# Approximate values from a learned model (not simulated directly)

Ca3Ga2Fe3Po2Ge3 [I-4] by ML-r2SCAN meta-GGA -> K_0 53 GPa
LaBiSe [P4/nmm], (111) surface by ML-r2SCAN meta-GGA -> E_ads(O) from r2SCAN -0.28 eV
NbCu7Ni6Pt [R-3m] by ML-r2SCAN meta-GGA -> E_form -0.06 eV per atom
Cs6MgS4 [P6_3mc], sulfur self-interstitial, growth conditions most conducive to defect formation by ML-r2SCAN+rVV10 with HSE06 band edges (remark: further charges may be stable) -> formation energy with the Fermi level at midgap 0.61 eV
LaMg4Tl2 [P4_2/mnm] by ML-r2SCAN meta-GGA -> E_form -0.26 eV per atom
BaInO3 [Pm-3m] by ML-r2SCAN, quasi-harmonic to first order -> average linear CTE at 300 K (r2SCAN) 14.2 ppm/K
Zn0.3125Cd0.6875Se/In0.4375Al0.1875Ga0.375As0.875P0.125 on InP(001) by ML-HSE06+SOC (remark: this method failed a lab check) -> VBO (Zn0.3125Cd0.6875Se relative to In0.4375Al0.1875Ga0.375As0.875P0.125) -0.69 eV
diindium pentatelluride (In2Te5) [I4/m], 300 K by ML-r2SCAN+rVV10 -> monoisotopic lattice thermal conductivity 2.38 W m-1 K-1
ScPtSb(110) [F-43m]/InGaO3(0001) [P6_3/mmc] stack, lattice match 2 by ML-r2SCAN+rVV10 with HSE06 band edges -> VBO (ScPtSb relative to InGaO3) 3.74 eV
Ba3Ca2Mg4 [P-3m1] by ML-r2SCAN meta-GGA -> G-modulus 9.3 GPa
Ba2SrPb2Sn4 [I-4m2], (100) surface by ML-r2SCAN+rVV10 -> work function Φ 3.51 eV
TiWCr4 [F-43m] by ML-r2SCAN meta-GGA -> E_form 0.14 eV per atom
ZrSiO4(100)–CuAu(101) interface by ML-r2SCAN+rVV10 with HSE06 band edges -> n-type barrier height 2.21 eV
a-Hf0.8Ba0.2O1.8/Si by ML-r2SCAN with hybrid band edges (remark: a learned potential made the glass; this method failed a lab check) -> CBO (Hf0.8Ba0.2O1.8 relative to Si) 1.62 eV
Ba12Ac3LaTe9Pt8Se27 [Fmmm] by ML-r2SCAN meta-GGA -> estimated electronic band gap 0.48 eV
2L-V2Te3 by ML-r2SCAN+rVV10 (remark: this method failed a lab check) -> work of adhesion (W_ad) 0.343 J/m²